Rough figures, taken from calculations and perturbed at random

Task: estimate the approximate r2SCAN meta-GGA result for interstitial bromine diffusion in orthorhombic yttrium trifluoride (q=+1).
Answer: migration energy barrier along the [0 1 0] direction 1.28 eV

Task: estimate the approximate r2SCAN meta-GGA result for interstitial hydrogen diffusion in ordered crystalline IGZO (q=+1).
Answer: migration energy barrier along the [0 1 0] direction 0.24 eV

Q: What does approximate HSE06 hybrid DFT give for interstitial cobalt diffusion in zircon-type hafnium orthosilicate (q=0, unpaired electrons: 1)?
A: The migration energy barrier along the [0 0 1] direction is 0.79 eV.

Task: estimate the approximate r2SCAN meta-GGA result for Ga migration by the interstitial mechanism in WSe2 [P63/mmc] (bulk 2H, charge +1) (remark: r2SCAN's barrier changed by -0.13 eV from the smaller supercell to the larger, so it may not be converged in the cell's size).
Answer: (0 0 1) in-plane migration barrier 1.83 eV